Rough figures, taken from calculations and perturbed at random

{"formula": "4H-SiC", "case": "Ge in place of one Si atom next to an extra, interstitial O atom", "xc": "approximate HSE06", "neutral binding energy [eV]": -0.27}
{"formula": "α-quartz SiO2", "case": "Zr_Si-Cu_i pair", "xc": "approximate HSE06", "neutral-state association energy [eV]": 0.36}
{"formula": "polar orthorhombic HfO2", "case": "silicon in place of one hafnium atom paired with yttrium on the hafnium site", "xc": "approximate HSE06", "reaction energy gain for Si_Hf(-2) + Y_Hf(-1) → Si_Hf–Y_Hf(-3) [eV]": -0.27}
{"formula": "alpha-Al2O3", "sg": "R-3c", "case": "Ge_Al-Si_Al pair", "xc": "approximate HSE06", "neutral binding energy [eV]": 2.9}
{"formula": "monoclinic ZrO2", "sg": "P21/c", "case": "complex of C at an O site and Sc substituting for Zr", "xc": "approximate HSE06", "binding energy (positive if they attract) (C_O(+2) + Sc_Zr(-1) → C_O–Sc_Zr(+1)) [eV]": 0.89}
{"formula": "2H-MoS2", "sg": "P63/mmc", "case": "1NN complex of a single F atom replacing S with a single Ti atom replacing Mo", "xc": "approximate HSE06", "binding energy (positive if they attract) (F_S(+1) + Ti_Mo(-1) → F_S–Ti_Mo(0)) [eV]": 1}
{"formula": "wurtzite AlN", "sg": "P63mc", "case": "nearest-neighbour configuration of Zn substituting for Al and S occupying one N site", "xc": "approximate HSE06", "complex binding energy, S_N(+1) + Zn_Al(0) → S_N–Zn_Al(+1) [eV]": 0.72}
{"formula": "Si2N2O", "sg": "Cmc21", "case": "Al on Si's site next to C on N's site", "xc": "approximate HSE06", "binding energy (positive if they attract) (between neutral defects) [eV]": -0.11}
{"formula": "Ge-I", "case": "substitutional In on the Ge site immediately neighbouring Al at a site normally held by Ge", "xc": "approximate HSE06", "binding energy of the -2 complex [eV]": -0.55}
{"formula": "wurtzite GaN", "case": "F replacing a N atom beside C on the Ga site", "xc": "approximate HSE06", "binding energy (Fermi level at the valence band's top) [eV]": 0.77}
{"formula": "Si-I", "case": "Sb_Si-Se_Si pair", "xc": "approximate HSE06", "binding energy (positive if they attract) (Sb_Si(+1) + Se_Si(0) → Sb_Si–Se_Si(+1)) [eV]": 0.54}
{"formula": "zinc-blende SiGe", "sg": "F-43m", "case": "one P atom in place of a host Si atom and the P-on-Ge substitution side by side, an ordered alloy", "xc": "approximate HSE06", "remark": "P_Ge–P_Si(+2) can rearrange into a lower defect; P_Ge–P_Si can rearrange into a lower defect; P_Si(+1) can rearrange into a lower defect", "pair binding energy at total charge +2 [eV]": -0.65}